CdO(100)/IrO2(112) (I41/amd) interface
functional: ML-r2SCAN+rVV10 with HSE06 band edges
valence offset (film less substrate): -0.52 eV

Sn4PdSr in No. 63, (112)-oriented surface
functional: an ML model of the study of adsorption in HSE06 (starting from r2SCAN+rVV10's structures)
adsorption energy of CO by HSE06: -0.49 eV

hexagonal MoS2(0001)/CuAlS2(110) interface
functional: ML-r2SCAN+rVV10
remark: this method failed a lab check
work of separation: 0.25 J/m²

Sn4Se3O in No. 113
functional: ML-r2SCAN and r2SCAN+rVV10
electronic permittivity: 13.4

Sr0.5Pb0.5SnO3–BaTiO3 heterointerface (substrate: SrTiO3(001))
functional: an ML model of a dielectric-dependent hybrid + SOC
remark: this method failed a lab check
hole barrier from the first layer into the second: 0.35 eV

Al2GeO4F2 in Pnma, Sb on Ge's site
functional: ML-r2SCAN with HSE06 band edges
remark: further charges may be stable
transition level above valence band (0/-1): 4.68 eV

glassy hafnium aluminum oxynitride (Al/(Hf+Al) = 0.42, N/(N+O) = 0.39)
functional: ML-r2SCAN
remark: a learned potential made the glass
static dielectric constant: 17.7

Sn3Sc6SeO2 in No. 4
functional: ML-r2SCAN+rVV10
estimated band gap: 0.00 eV

Os3Sc2Si in No. 194
functional: ML-PBEsol
phonon-limited resistivity at 300 K: 79 μΩ cm

ordered LaGa0.75Al0.25 in No. 25
functional: ML-HSE06
estimated band gap: 0.00 eV

bcc W, isolated Si impurity
functional: ML-r2SCAN
heat of solution from its element: 0.53 eV

In4IrLi in No. 140
functional: ML-r2SCAN+rVV10
formation energy: -0.27 eV per atom

a-SiO2/a-HfO2 interface with Na–Mg oxide interlayer (cation ratio 75:25)
functional: ML-r2SCAN
remark: a learned potential made the glass; this method failed a lab check; the HfO2 is largely crystalline
threshold shift: -1.325 V

amorphous Ta83Zr17 oxide
functional: ML-r2SCAN+rVV10
remark: a learned potential made the glass
density: 7.27 g/cm³

SiGe (Ge fraction 0.1875)–SiGe (Ge fraction 0.15625) heterointerface (substrate: AlP0.6875Sb0.3125(001))
functional: ML-HSE06 + SOC
remark: this method failed a lab check
hole barrier from the first layer into the second: 0.02 eV

InSe(0001) (P-6m2)/Ba3P2O8(0001) interface
functional: ML-r2SCAN+rVV10
remark: this method failed a lab check
work of separation: 0.24 J/m²

CaSn3Ge8 in No. 160
functional: ML-r2SCAN
shear modulus: 35.3 GPa

CaCuN2O7 in P21/c, (10-1) surface, from the bulk band edges
functional: ML-HSE06
ionization energy: 8.26 eV

Se in No. 194, isolated Ga impurity
functional: ML-r2SCAN
heat of solution from its element: -0.73 eV

Pd6IrCo4Al4 in No. 216
functional: ML-r2SCAN
bulk modulus: 180 GPa

Al2O3 with a largely disordered TcPd metal gate
functional: ML-r2SCAN
remark: a learned potential made the glass
unrelaxed work of separation: 1.66 J/m²

ZnBeO2 in Cm
functional: ML-r2SCAN
static dielectric constant: 8.2

Se solute in Al at 600 K
functional: ML-r2SCAN
free energy of segregation to grain boundaries: -0.90 eV

HoAsO4 in I41/amd, Br on O's site
functional: ML-r2SCAN with HSE06 band edges
remark: further charges may be stable; 4f levels left out
transition level above valence band (0/-1): 3.83 eV

C16H11Si3 in No. 66
functional: ML-HSE06
estimated band gap: 2.61 eV

amorphous Se62La27Al11 oxide
functional: ML-r2SCAN with HSE06's shift
remark: a learned potential made the glass; this method failed a lab check
estimated Tauc gap: 4.87 eV

TiW2Tc in F-43m
functional: ML-r2SCAN
formation energy: -0.25 eV per atom

amorphous Os58Si36Al6 oxide
functional: ML-r2SCAN
remark: a learned potential made the glass
estimated gap with tail states: 2.71 eV

Zr7B2C2Cl2 in No. 139
functional: ML-HSE06
estimated band gap: 0.00 eV

TiMnCa2O6 in No. 43
functional: ML-r2SCAN+U
estimated band gap: 1.77 eV

Al2In2Te4Pb5 in No. 65
functional: ML-r2SCAN
plasma frequency: 3.05 eV

Fe(110) on top of HfGeO4(112) (scheelite type)
functional: ML-r2SCAN+rVV10 with HSE06 band edges
electron barrier: 2.54 eV